Compound  Symmetry  Case  Theory  Remark  Result
junction between Ge and Si0.375Ge0.625, coherently strained to (001)-oriented Si0.9375Sn0.0625  -  -  ML-HSE06 + spin-orbit coupling  this method failed a lab check  valence band discontinuity ΔEv (positive if higher in Ge) 0.41 eV
orthorhombic MgNiTiO9P2  Pnma, no. 62  -  ML-r2SCAN+U  -  effective mass of electrons 14.1 m₀
monoclinic Pb2FeSb  P21/m, no. 11  -  ML-r2SCAN+rVV10  -  E_form 0.13 eV per atom
amorphous B42Fe25Ga21Ge12  -  -  ML-r2SCAN  a learned potential made the glass  ΔE_form 0.19 eV per atom
BSb  Pmmn  interstitial H  ML-r2SCAN with HSE06 band edges  further charges may be stable  acceptor ionization energy (0/−1) 0.27 eV
cubic HfRa2GeO6  Fm-3m, no. 225  -  ML-HSE06  -  predicted electronic band gap 5.27 eV
monoclinic Hg2Ag2SiSe3S2  P21, no. 4  -  ML-r2SCAN+rVV10  -  effective mass of electrons 0.144 m₀
tetragonal RaNa2SiO4  I-42m, no. 121  -  ML-HSE06  -  high-frequency dielectric constant ε∞ 2.80
orthorhombic NaRbCsI3  Cmcm, no. 63  -  ML-r2SCAN+rVV10  -  effective mass of electrons 0.35 m₀
β-Mo2N(101) contact on cubic GaSb(110)  -  -  ML-r2SCAN+rVV10 with HSE06 band edges  this method failed a lab check  Schottky barrier to the conduction band 0.54 eV
rhombohedral TiGeF8  R-3, no. 148  neutral V_Ti, Ti-rich  ML-r2SCAN  -  formation energy 16.49 eV
cubic Ir  Fm-3m, no. 225  dilute Ag solute  ML-r2SCAN  -  solution energy referenced to the solute's elemental chemical potential 1.61 eV
triclinic Au2RhPt2Mn6Mg  P1, no. 1  (010) surface  ML-r2SCAN  -  γ_surf 1.50 J m⁻²
cubic AgSbF6(100)/orthorhombic FeSe2(101)  -  -  ML-r2SCAN+rVV10  this method failed a lab check  W_sep 0.51 J m⁻²
SnO2(110)–Mg(0001) interface  -  -  ML-r2SCAN+rVV10  this method failed a lab check  W_sep 2.52 J m⁻²
Au5Sn/BeTe(110) Schottky junction  -  -  ML-r2SCAN  -  interface energy 0.49 J m⁻²
monoclinic GeS2O6  P21/c, no. 14  Cl_O  ML-HSE06  further charges may be stable  acceptor ionization energy (0/−1) 4.17 eV
amorphous Te55Mo45 oxide  -  -  ML-r2SCAN+rVV10  a learned potential made the glass  mass density 5.40 g/cm³
YB12/ZnO(0001) Schottky junction  -  -  ML-r2SCAN with HSE06 band edges  this method failed a lab check  Schottky barrier to the conduction band -0.73 eV
amorphous SnO2-In2O3-Al2O3 (23 mol% In2O3 and 20.9 mol% Al2O3, balance SnO2)  -  -  ML-r2SCAN+rVV10  a learned potential made the glass  mass density 5.91 g/cm³
monoclinic Co3Al3O2F10  C2/c, no. 15  -  ML-HSE06  -  predicted electronic band gap 4.51 eV
monoclinic Be2Ge2InP3  C2, no. 5  C_P  ML-HSE06  further charges may be stable  acceptor ionization energy (0/−1) 0.01 eV
junction between In0.5625Ga0.4375As and AlAs0.625Sb0.375, coherently strained to (001)-oriented GaAs  -  -  ML-HSE06 + spin-orbit coupling  this method failed a lab check  conduction band discontinuity ΔEc (positive if higher in AlAs0.625Sb0.375) 0.48 eV
amorphous Si67Sr33 oxynitride with 73% N  -  -  ML-r2SCAN+rVV10  a learned potential made the glass  E 119 GPa